{"compound": "SrMg4Sn3", "space_group": "P4/mmm", "system": "(100) facet", "method": "ML-DFT-r2SCAN", "adsorption energy of H by r2SCAN [eV]": -0.30}
{"compound": "ErCo9Si2", "space_group": "I41/amd", "method": "ML-DFT-HSE06", "remark": "4f levels left out", "estimated band gap [eV]": 0.00}
{"compound": "CaCs2GeO4", "space_group": "I222", "method": "ML-DFT-r2SCAN", "formation energy [eV per atom]": -2.20}
{"compound": "Pb2O3(10-1)/SrCO3(100) stack", "method": "ML-r2SCAN+rVV10 with HSE06 band edges", "valence offset (film less substrate) [eV]": 0.79}
{"compound": "Cd2GeSiAs2P2", "space_group": "P1", "method": "ML-DFT-r2SCAN", "static dielectric constant": 13.6}
{"compound": "crystalline RuAg deposited on a-Al2O3", "method": "ML-DFT-r2SCAN", "remark": "a learned potential made the glass", "unrelaxed work of separation [J/m²]": 0.82}
{"compound": "quartz-structured GeO2(0001)/Cr(110) interface", "method": "ML-r2SCAN+rVV10 with HSE06 band edges", "electron barrier [eV]": 0.93}
{"compound": "In32CP31", "space_group": "P63/mmc", "method": "ML-DFT-r2SCAN", "phonon-limited resistivity at 300 K [μΩ cm]": 78}
{"compound": "Nb13In3", "space_group": "Amm2", "method": "ML-DFT-r2SCAN", "plasma frequency [eV]": 3.27}
{"compound": "1L-SnO in contact with Zn(10-10)", "method": "ML-r2SCAN+rVV10 with HSE06 band edges", "remark": "this method failed a lab check", "electron barrier [eV]": 1.80}
{"compound": "RhIr2Pt6", "space_group": "Fmmm", "method": "ML-DFT-r2SCAN", "estimated band gap [eV]": 0.00}
{"compound": "La2Mo4O15", "space_group": "P21/c", "method": "ML-r2SCAN and HSE06", "electronic permittivity": 3.49}